A fitted model's guesses for real and hypothetical materials:

Compound  Method  Mass density (ρ) [g cm⁻³]
amorphous Si17Ge6Te77  an ML model of a learned potential  4.9
melt-quenched amorphous As<sub>53</sub>S<sub>35</sub>Al<sub>12</sub>  an ML model of a learned potential  3.6
amorphous Si39Ta38Al17Y6 oxynitride with 39% N  an ML model of a learned potential  5.2
melt-quenched amorphous Sc<sub>2</sub>O<sub>3</sub>-doped SiO<sub>2</sub> (24.2 mol% Sc<sub>2</sub>O<sub>3</sub>)  an ML model of a learned potential  2.7